Approximate values from a learned model for known or invented materials

Crystal & Symmetry & Functional & Hole mass [m_e] \\
\hline
C16H24ScN6O10S4 & P-1 & ML-r2SCAN+rVV10 & 12.6 \\